Surrogate-model predictions

According to surrogate r2SCAN+rVV10, an α-Al(111)/hexagonal manganese antimonide (10-11) stack has a work of separation of 1.85 J/m².